# A fitted model's guesses for known or invented materials (not simulated directly)

Ba4SnS5 (I4) by ML-r2SCAN+rVV10 -> hole mass (in the ab plane) 3.8 m_e
AgCuInGaTe₄ (I4̄, No. 82) by ML-r2SCAN+rVV10 -> hole mass (in the ab plane) 0.49 m_e
Hf4Os3RuBr24 (P4mm) by ML-r2SCAN+rVV10 -> hole mass (in the ab plane) 8.7 m_e
Rb₂DyRhH₆ (P3̄m1, No. 164) by ML-r2SCAN -> hole mass (in the ab plane) 5.5 m_e
K2PtF6 (P42/mnm) by ML-r2SCAN -> hole mass (in the ab plane) 15.2 m_e
La2Gd4O9 (P-3c1) by ML-r2SCAN -> hole mass (in the ab plane) 3.5 m_e
GeMo₂O₈ (P3̄m1, No. 164) by ML-r2SCAN -> hole mass (in the ab plane) 3.5 m_e
SrNiCr₂O₈ (R3̄, No. 148) by ML-r2SCAN -> hole mass (in the ab plane) 3.2 m_e
AgScSe2 (R-3m) by ML-r2SCAN+rVV10 -> hole mass (in the ab plane) 0.38 m_e
RbAg₂AsO₄ (I4̄2m, No. 121) by ML-r2SCAN -> hole mass (in the ab plane) 0.95 m_e
Rb3UPu3S8 (R-3m) by ML-r2SCAN+rVV10 -> hole mass (in the ab plane) 3.7 m_e
TiW(PO4)3 (R3c) by ML-r2SCAN+U -> hole mass (in the ab plane) 13.9 m_e